Calculated results with some random noise added

- sapphire (Al₂O₃), complex formed by oxygen-site carbon and aluminum-site zinc: approximate hybrid DFT (HSE06) (remark: C_O–Zn_Al(+3) has rearranged away from the named sites) charge-state transition level (3+/2+) referenced to the VBM 2.45 eV
- rhombohedral LaAlO3 [R-3c], Ca on La's site next to F on O's site: approximate hybrid DFT (HSE06) charge-state transition level (+/0) referenced to the VBM -0.27 eV
- HfSiO₄ [I4₁/amd], complex formed by an interstitial hydrogen atom and an interstitial hydrogen atom: approximate hybrid DFT (HSE06) charge-state transition level (2+/0) referenced to the VBM 3.97 eV
- monoclinic ZrO₂, complex formed by oxygen-site carbon and zirconium-site yttrium: approximate hybrid DFT (HSE06) charge-state transition level (0/-) referenced to the VBM 3.85 eV
- ZrHfO₄ [Pc], complex formed by zirconium-site lanthanum and hafnium-site strontium, ordered mixed crystal: approximate hybrid DFT (HSE06) (remark: the host may rearrange around La_Zr–Sr_Hf(+2); the host may rearrange around La_Zr–Sr_Hf(+1)) charge-state transition level (2+/+) referenced to the VBM 0.3 eV
- 2H-WS₂, complex formed by sulfur-site carbon and sulfur-site nitrogen: approximate hybrid DFT (HSE06) (remark: C_S–N_S(-2) has its parts in two layers; C_S–N_S(-3) has its parts in two layers; at or just beyond a band edge in HSE06) charge-state transition level (2-/3-) referenced to the VBM 1.19 eV
- 4H-SiC, complex formed by an interstitial fluorine atom and an interstitial fluorine atom: approximate hybrid DFT (HSE06) charge-state transition level (0/2-) referenced to the VBM 1.9 eV
- baddeleyite-type HfO₂, complex formed by oxygen-site sulfur and hafnium-site titanium: approximate hybrid DFT (HSE06) charge-state transition level (4+/2+) referenced to the VBM 1.92 eV
- ceria (CeO₂) [Fm3̄m], vacancy on the oxygen sublattice: approximate hybrid DFT (HSE06) (remark: a lower state of v_O(0) may be missing; a lower state of v_O(+1) may be missing) charge-state transition level (+/0) referenced to the VBM 2.66 eV
- cassiterite (SnO₂), complex formed by tin-site tantalum and a vacancy on the tin sublattice: approximate hybrid DFT (HSE06) (remark: Ta_Sn–v_Sn can rearrange into a lower defect) charge-state transition level (2-/3-) referenced to the VBM 2.13 eV
- wurtzite GaN [P6₃mc], complex formed by gallium-site beryllium and a vacancy on the gallium sublattice: approximate hybrid DFT (HSE06) (remark: Be_Ga–v_Ga(-4) may not be converged; Be_Ga–v_Ga can rearrange into a lower defect) charge-state transition level (3-/4-) referenced to the VBM 3.47 eV
- 2H-AlN, complex formed by aluminum-site magnesium and a vacancy on the aluminum sublattice: approximate hybrid DFT (HSE06) (remark: Mg_Al–v_Al(+2) can rearrange into a lower defect; the host may rearrange around Mg_Al–v_Al(+2); Mg_Al–v_Al can rearrange into a lower defect) charge-state transition level (2+/0) referenced to the VBM 0.08 eV
- beta-Si3N4 [P63/m], vacancy of N next to a vacancy of Si: approximate hybrid DFT (HSE06) charge-state transition level (0/-) referenced to the VBM 1.08 eV
- hexagonal La₂O₃ [P3̄m1], complex formed by lanthanum-site hafnium and a vacancy on the oxygen sublattice: approximate hybrid DFT (HSE06) charge-state transition level (2+/+) referenced to the VBM 4.76 eV
- 2H-WSe2 [P63/mmc], Cl on Se's site next to a vacancy of W: approximate hybrid DFT (HSE06) (remark: Cl_Se–v_W(-3) may not be converged; at or just beyond a band edge in HSE06) charge-state transition level (2-/3-) referenced to the VBM 1.17 eV
- diamond cubic Si [Fd-3m], Zn on Si's site next to interstitial Na: approximate hybrid DFT (HSE06) (remark: at or just beyond a band edge in HSE06) charge-state transition level (+/0) referenced to the VBM -0.22 eV
- bixbyite In₂O₃, complex formed by indium-site gallium and indium-site molybdenum: approximate hybrid DFT (HSE06) charge-state transition level (2+/+) referenced to the VBM 2.68 eV